formula & symmetry & system & method & remark & result \\
\hline
KGdSb3Au3S8 & P-1 & at 300 K & ML-r2SCAN+rVV10 & - & isotopically pure κ$_{ph}$ 0.67 W/(m·K) \\
crystalline Mo$_3$WPt$_4$/amorphous Al$_2$O$_3$, interfacial oxygen 2 nm⁻² & - & - & ML-DFT-r2SCAN & a learned potential made the glass & unrelaxed interfacial separation energy per unit area 2.18 J/m^2 \\
Na$_2$NpS$_3$ & C2/m & - & ML-r2SCAN+rVV10 & - & estimated energy band gap 1.24 eV \\
Si$_{10}$F$_{14}$N$_2$O$_6$S$_2$ & P2$_1$/c & - & ML-r2SCAN+rVV10 & - & m$_e$* 2.21 m_0 \\
PbHgS$_2$ & P$\bar{4}$m2 & - & ML-DFT-HSE06 & - & estimated energy band gap 1.10 eV \\
amorphous W32Sb8Te60 & - & - & ML-r2SCAN+rVV10 & a learned potential made the glass & elastic modulus 36.1 GPa \\
(10$\bar{1}$) Nb$_2$Te$_3$ surface & P2$_1$/m & - & ML-DFT-r2SCAN & - & specific surface energy 0.15 J/m^2 \\
Nb3Ir on AlN(000-1) & - & - & ML-r2SCAN with HSE06 band edges & this method failed a lab check & n-type SBH 2.20 eV \\
La & Im-3m & La migration by the vacancy mechanism, path: the easiest & ML-r2SCAN on a learned potential's paths & - & diffusion energy barrier 0.30 eV \\
OsRh/amorphous ZrO$_2$ & - & - & ML-DFT-r2SCAN & a learned potential made the glass; this method failed a lab check & effective gate work function φ$_m$,eff 4.64 eV \\
I4/mmm Sr$_2$TiO$_4$(001)/F$\bar{4}$3m InP(100) interface, fit 2 & - & - & ML-r2SCAN+rVV10 with HSE06 band edges & - & valence band step from InP to Sr$_2$TiO$_4$ -2.18 eV \\
La$_2$CoCuC & P3m1 & - & ML-DFT-r2SCAN & - & estimated energy band gap 0.00 eV \\
BeSnAsN & I2$_1$2$_1$2$_1$ & at 300 K & ML-DFT-r2SCAN & - & isotopically pure κ$_{ph}$ 18.7 W/(m·K) \\
Ti (titanium) & P6$_3$/mmc & Ca as a dilute alloying solute & ML-DFT-r2SCAN & - & enthalpy of solution from the pure element 2.17 eV \\
monolayer GaS contacted by Ag(110) & - & - & ML-r2SCAN+rVV10 with HSE06 band edges & this method failed a lab check & n-type SBH 0.39 eV \\
Ba$_5$Sb$_3$F & I4/mcm & - & ML-DFT-r2SCAN & - & static ε$_r$ 24.6 \\
PmMn$_2$Ge$_2$ & I4/mmm & - & ML-DFT-r2SCAN & - & elastic shear modulus 56 GPa \\
BaAuGa & C2/m & - & ML-DFT-r2SCAN & - & elastic shear modulus 16.6 GPa \\
Sr$_3$Ga$_2$Ge$_2$ & F222 & - & ML-DFT-r2SCAN & - & ħω_p 2.18 eV \\
La$_x$Y$_{1-x}$AlO$_3$ (x = 0.5)–AgTaO$_3$ heterointerface grown on LaAlO$_3$(001) & - & - & an ML model of a dielectric-dependent hybrid + spin-orbit coupling & this method failed a lab check & conduction band step from La$_{0.5}$Y$_{0.5}$AlO$_3$ to AgTaO$_3$ -2.63 eV \\
Si$_{0.72}$La$_{0.16}$Sc$_{0.12}$O$_{1.86}$ glass & - & - & an ML model of a learned potential & - & ρ$_{mass}$ 3.05 g/cm3 \\
ZnTe (zinc telluride) & P6$_3$mc & Zn$_{\mathrm{Te}}$ center & ML-r2SCAN+rVV10 with HSE06 band edges & further charges may be stable & charge-state transition level (0/-) referenced to the VBM 1.32 eV \\
amorphous In69Y16Sn15 oxide & - & - & ML-r2SCAN+rVV10 & a learned potential made the glass & formation energy -2.09 eV per atom \\
F-43m ZnSe(110) on 6H SiC(10-10) & - & - & ML-r2SCAN+rVV10 & this method failed a lab check & ideal work of separation 1.79 J/m^2 \\